# Predictions of a model fitted to DFT

Hf2Zr3PN6 [C2/m] by ML-DFT (r2SCAN) -> solar energy absorption of an opaque layer 67.9 %